formula	functional	remark	conduction band discontinuity ΔE_c (positive if higher in MgS) [eV]
interface of In₀.₁₂₅Ga₀.₈₇₅As with MgS on GaAs(001)	ML-HSE06+SOC	this method failed a lab check	0.71